Estimates from a network trained on simulations

According to ML-r2SCAN with HSE06 band edges, a C_N center in pyrite platinum pernitride (remark: further charges may be stable) has an acceptor ionization energy (0/-) of 0.1 eV. According to ML-HSE06, Al on Ti's site in BaMg3TiN4 in Cm (remark: further charges may be stable) has an acceptor ionization energy (0/-) of 0.4 eV. At the ML-r2SCAN with HSE06 band edges level, a Mn_Sn center in Cu2ZnSnSeS3 in P1 (remark: further charges may be stable) shows an acceptor ionization energy (0/-) of 0.6 eV. According to ML-r2SCAN with HSE06 band edges, an Al_Zr center in ordered Hf0.875Zr0.125O2 in P-1 (remark: further charges may be stable) has an acceptor ionization energy (0/-) of 1.1 eV. According to ML-HSE06, a V_Cu center in Cu2ThTe3 in P-3 (remark: further charges may be stable) has an acceptor ionization energy (0/-) of 0.0 eV. At the ML-HSE06 level, a V_Zn center in ZnPt3O6 in Cmmm (remark: further charges may be stable) shows an acceptor ionization energy (0/-) of 0.0 eV. According to ML-HSE06, a N_Se center in Rb2Pd3Se4 in Fddd (remark: further charges may be stable) has an acceptor ionization energy (0/-) of 1.1 eV. According to ML-HSE06, an Al_Ge center in PdGeO4 in C2/m (remark: further charges may be stable) has an acceptor ionization energy (0/-) of 0.9 eV. According to ML-HSE06, a Cl_O center in gold(III) oxide (Au2O3) in Fdd2 (remark: further charges may be stable) has an acceptor ionization energy (0/-) of 2.1 eV. At the ML-r2SCAN with HSE06 band edges level, an O_Cd center in BaCd10BiSe5O8 in Pmn2_1 (remark: further charges may be stable) shows an acceptor ionization energy (0/-) of 0.7 eV. According to ML-r2SCAN with HSE06 band edges, an Ag_Gd center in gadolinium oxychloride (GdOCl) in P4/nmm (remark: further charges may be stable) has an acceptor ionization energy (0/-) of 1.6 eV. According to ML-r2SCAN+rVV10 with HSE06 band edges, Sb vacancy in MgSnSbP in I212121 (remark: further charges may be stable) has an acceptor ionization energy (0/-) of 0.5 eV.